Calculated results with some random noise added

- polar orthorhombic hafnia, Mn_{i} diffusion, charge state +3, unpaired electrons: 4: approximate HSE06 (remark: r2SCAN's barrier changed by +0.44 eV from the smaller supercell to the larger, so it may not be converged in the cell's size) barrier to migration in the [0 0 1] direction 2.76 eV